{"formula": "Th₂Se₂S", "sg": "#166", "xc": "ML-DFT (r2SCAN)", "predicted band gap [eV]": 0.00}
{"formula": "LiBa₃Al₂InAs₂O₅", "sg": "#119", "xc": "ML-DFT (r2SCAN)", "predicted band gap [eV]": 1.55}